Compound; Symmetry; Case; Functional; Remark; Result
VCu7; Fm-3m; neutral copper monovacancy, copper-rich environment; ML-r²SCAN; -; unrelaxed formation energy 1.20 eV
Ba6La3Ni3Bi4O24; C2/m; -; ML-r²SCAN; -; bulk over shear modulus 2.00
KRa2Cl6; C2; -; ML-r2SCAN+U; -; mean phonon frequency 112 cm-1
La2Hg2O5; P4/mmm; -; ML-r2SCAN+U; -; hole mass (in the ab plane) 1.19 m_e
La3CaAg; Cmcm; -; ML-r²SCAN; -; Poisson ratio 0.278
M-LiTa3O8; -; nitrogen atom occupying an oxygen lattice site, defect formation energy minimized over growth conditions; ML-r2SCAN with HSE06 band edges; further charges may be stable; formation energy with Fermi level at valence band top (charge 0) 2.60 eV
orthorhombic NiSi(011)/cubic BaSnO3(110) stack; -; -; ML-r2SCAN+rVV10; -; shortest distance across 1.63 Å
C38H30Cl2O2P2Pd; P-1; -; ML-r2SCAN+rVV10; -; distance to the next conduction band 0.07 eV
Zn4Ga8Sn4AsP15; Cm; -; ML-r2SCAN+rVV10; -; volume 21.4 Å³/atom
NiPtGeO6; Pm-3m; -; ML-r2SCAN+U; -; lowest plasmon 3.9 eV
In0.375Ga0.625As0.75P0.25/In0.6875Ga0.3125As0.1875P0.8125, strained to In0.25Ga0.75P (001); -; -; ML-HSE06+SOC; -; predicted first layer's gap 1.16 eV
BaZn3CuHg3Ru4O16; I4mm; -; ML-r²SCAN; -; reflectance (633 nm) 24.8 %